Please note that all values here are machine-learned estimates of the indicated method's results, not actual calculations or measurements. Some random noise has been added.

If you need the association energy (energy released on pairing, with all species neutral) for GaN with a single B interstitial sitting right next to C occupying one N site, ML-HSE06 gives about 4.0 eV.
Method: ML-HSE06; property: binding energy (separated minus paired, all defects neutral); structure: ZrO2 (P21/c) with a single Ti atom replacing Zr sitting right next to the Mo interstitial; value: about 1.5 eV.
The value we adopt for the ML-HSE06 complex binding energy (sum of the two neutral formation energies minus that of the neutral pair) of an empty O lattice site immediately neighbouring the P-on-O substitution in Y2O3 is 4.8 eV.
For the nearest-neighbour pair of the Au_i defect and one Pd atom in an interstitial position in ZnTe, the ML-HSE06 defect-pair binding energy (all species neutral, positive for attraction) is 1.75 eV.
For Hf0.5Zr0.5O2 in hafnia's polar orthorhombic form, with Hf and Zr in alternate (001) planes containing the Br_O substitutional defect and Ge on the Hf sublattice as nearest neighbours, we find the ML-HSE06 pair dissociation energy (energy needed to split the neutral pair into isolated neutral defects) to be 1.8 eV.
Method: ML-HSE06; property: defect-defect binding energy; structure: one F atom in place of a host S atom as a nearest neighbour of F at a site normally held by S in zinc-blende ZnS (remark: all defects neutral); value: about 0.6 eV.
Evaluating the association energy (energy released on pairing, with all species neutral) for one Hf atom in place of a host Cu atom paired with one Ag atom in an interstitial position at nearest-neighbour distance in Cu2O (Pn-3m) with ML-HSE06 gives about 1.95 eV.
Based on ML-HSE06, the pair binding energy for the N_As substitutional defect in the first coordination shell of the Ba-on-Al substitution in AlAs (F-43m) (remark: all defects neutral) is estimated at about 1.8 eV.
